Crystal & Space group & System & Functional & Remark & Result \\
\hline
amorphous Se23Ge24Te9S44 & - & - & ML-r2SCAN+D3 & a learned potential made the glass & ΔE$_{f}$ -0.17 eV atom⁻¹ \\
Na$_{2}$O & Fm$\bar{3}$m & magnesium-on-sodium substitution (MgNa) & ML-hybrid DFT (HSE06) & further charges may be stable & charge-state transition level (0/+1) referenced to the VBM 3.55 eV \\
MgGeSe$_{3}$(0001) slab & R$\bar{3}$ & from the bulk band edges & ML-r2SCAN+rVV10 & - & valence band maximum below the vacuum level 6.37 eV \\
YPd2 & P6/mmm & Y migration by the interstitial mechanism, path: the easiest & ML-r2SCAN on a learned potential's paths & - & barrier height for migration 0.95 eV \\